Estimated by a model fitted to DFT

{"formula": "orthorhombic RuB2(100)/hexagonal BaAg5(10-10)", "xc": "ML-estimated r2SCAN+rVV10", "work of separation (WoS) [J/m^2]": 2.34}
{"formula": "Pm-3m TbZn(110) on P63mc PbI2(0001)", "xc": "ML-estimated r2SCAN+rVV10", "remark": "this method failed a lab check: work of separation", "work of separation (WoS) [J/m^2]": 1}